Rough figures, taken from calculations and perturbed at random.

In this work, the binding energy (positive if they attract) (between neutral defects) for a N dopant on a Se site adjacent to a Mo dopant on a W site in 2H-Se<sub>2</sub>W (#194) at the approximate HSE level is about -0.31 eV.
Note that the approximate HSE binding energy (positive if they attract) (between neutral defects) for a Si vacancy adjacent to a C-on-Si antisite in 4H-CSi (#186) (remark: C_Si–v_Si can rearrange into a lower defect; v_Si can rearrange into a lower defect) is about 0.34 eV.
The predicted binding energy (positive if they attract) (between neutral defects) for N on O's site next to a vacancy of Zn in wurtzite ZnO (P63mc) (remark: N_O–v_Zn can rearrange into a lower defect), using approximate HSE, is 2.36 eV.
Approximate HSE binding energy (positive if they attract) (between neutral defects) for In on Zn's site next to interstitial H in zinc-blende ZnSe (F-43m): 2.2 eV.
In this work, the binding energy (positive if they attract) (between neutral defects) for a F dopant on an O site adjacent to a C dopant on an O site in α-quartz O<sub>2</sub>Si (remark: C_O–F_O(0) has rearranged away from the named sites; the host may rearrange around F_O(0)) at the approximate HSE level is 4.3 eV.
Within approximate HSE, the binding energy (positive if they attract) (between neutral defects) for a H interstitial defect adjacent to a Cd dopant on an In site in cubic InP (#216) comes to about 1.81 eV.
The binding energy (positive if they attract) (between neutral defects) for a Li dopant on a Zn site adjacent to an Al dopant on a Zn site in B4 OZn (remark: a level of Li_Zn(0) may be missing; Li_Zn probably holds its hole too weakly here), according to approximate HSE, is 3.26 eV.
